compound & space group & case & method & remark & result \\
\hline
R-3m bismuth telluride (0001)/Cmcm indium phosphate (011) junction & - & - & ML-r2SCAN+rVV10 with HSE06 band edges & - & band offset CBM(Bi₂Te₃) − CBM(InPO₄) -1.57 eV \\
Sr8Ce7Tl16SnSe4S28 & Cm & - & ML-r2SCAN+rVV10 shifted to the HSE06 gap & - & threshold energy for direct absorption of 1 per micrometer 1.51 eV \\
Cmcm VB(111) on Fm-3m YN(100) & - & - & ML-r2SCAN+rVV10 with HSE06 band edges & this method failed a lab check & Schottky barrier height for holes 1.22 eV \\
barium yttrium copper oxide (Ba₃Y₈CuO₁₆) & #227 & - & ML-r2SCAN & - & hole polaron effective mass 7.0 m_0 \\
TlSbO₂ & #57 & - & ML-r2SCAN & - & predicted spin-orbit-corrected direct band-gap energy 2.34 eV \\
radium arsenide (RaAs₂) & #62 & - & ML-r2SCAN & - & stiffness matrix element C66 24.0 GPa \\
rhodium trifluoride & #167 & O_F defect & ML-HSE06 & further charges may be stable & trap depth Ec − Et (0/-1) 0.58 eV \\
radium selenide & #225 & - & ML-r2SCAN+rVV10 & - & bulk modulus of elasticity 37 GPa \\
Ru₅GaAl₄ intermetallic & #123 & - & ML-r2SCAN & - & first (lowest) plasmon energy 14.3 eV \\
SrGa4Cu4 & I4/m & - & ML-r2SCAN & - & imaginary part of the interband dielectric function at 0.5 eV 36.5 \\
Li2TlCaBr6 & Pnc2 & - & ML-HSE06 & - & predicted direct band gap 1.36 eV \\
Ba₂Ni₃Sb₂O₂ & #139 & - & ML-r2SCAN & - & stiffness matrix element C66 39.9 GPa \\
barium silver gallium arsenide (BaAg₂GaAs) & #129 & - & ML-r2SCAN & - & imaginary part of the interband dielectric function at 3 eV 9.5 \\
sodium indium chromium oxide (NaInCr₂O₈) & #12 & - & ML-r2SCAN shifted to the HSE06 gap & - & threshold energy for direct absorption of 1 per micrometer 3.92 eV \\
calcium zinc silicide (Ca₂ZnSi) & #38 & - & ML-r2SCAN & - & wavelength at the reflectance minimum 436 nm \\
Hf₃Mg₂U₃FeRh₃ & #67 & - & ML-r2SCAN & - & first (lowest) plasmon energy 14.5 eV \\